Task: estimate the ML-r2SCAN meta-GGA result for InNi₂Sc₃ (113) in P4/mmm.
Answer: vacuum work function 3.54 eV

Task: estimate the ML-HSE06 hybrid DFT result for BaAg2SiSeS3 in P1.
Answer: estimated band gap Eg 1.68 eV

Q: What does ML-r2SCAN meta-GGA give for SrHfSc4Mo3N12 in P1?
A: The shear modulus is 58 GPa.

Task: estimate the ML-r2SCAN meta-GGA result for a Hf₂Si/N-terminated diamond (001) Schottky contact.
Answer: interface energy 1.99 J/m²

Q: What does ML-r²SCAN+rVV10 give for melt-quenched amorphous zirconium titanium hafnium lanthanum oxide (Zr₀.₄₄Ti₀.₃Hf₀.₁₄La₀.₁₂O₁.₉₄) (remark: a learned potential made the glass)?
A: The formation energy per atom (E_form) is -3.61 eV atom⁻¹.

Q: What does ML-r²SCAN+rVV10 give for melt-quenched amorphous titanium silicon barium oxide (Ti₀.₆₆Si₀.₂₃Ba₀.₁₁O₁.₈₉) (remark: a learned potential made the glass)?
A: The Young's modulus is 89 GPa.

Task: estimate the ML-r²SCAN+rVV10 result for Mn₃CoNa₃S₈ in R3̄m.
Answer: estimated band gap Eg 0.00 eV

Task: estimate the ML-HSE06 hybrid DFT result for ordered BaSb₀.₅As₀.₅ in Cm.
Answer: estimated band gap Eg 0.29 eV

Q: What does ML-r2SCAN meta-GGA give for VP on O-terminated diamond(111)?
A: The interface energy is -4.30 J/m².

Task: estimate the ML-RPBE result for Pt₁₃N₂ (1̄12) in P1̄.
Answer: E_ads(S) from RPBE -1.40 eV

Q: What does ML-r²SCAN+rVV10 give for a film of cubic Li (110) on tetragonal Ba₂ZrO₄ (001) (remark: this method failed a lab check)?
A: The interfacial work of separation is 0.81 J/m².

Q: What does ML-r²SCAN+rVV10 give for melt-quenched amorphous As-Ge-Te (34 at.% Ge and 22 at.% Te, balance As) (remark: a learned potential made the glass)?
A: The density is 5.18 g/cm³.

Task: estimate the ML model of a dielectric-dependent hybrid+SOC result for β-AlGaO₃/β-Al₀.₅In₀.₂₅Ga₁.₂₅O₃, pseudomorphic on β-Al₁.₂₅In₀.₅Ga₀.₂₅O₃(010) (remark: this method failed a lab check).
Answer: conduction band lineup (β-Al₀.₅In₀.₂₅Ga₁.₂₅O₃ measured from β-AlGaO₃) -0.84 eV

Q: What does ML-r2SCAN meta-GGA give for Y3Zn7Ga4 in C2/m?
A: The estimated band gap Eg is 0.00 eV.

Task: estimate the ML-r²SCAN+rVV10 result for a film of tetragonal MgGeAs₂ (001) on CaHfO₃ (010) [Pnma] (remark: this method failed a lab check).
Answer: interfacial work of separation 1.24 J/m²

Q: What does ML-r2SCAN meta-GGA give for Zr₃B₂N₆ in P3̄m1?
A: The estimated band gap Eg is 1.49 eV.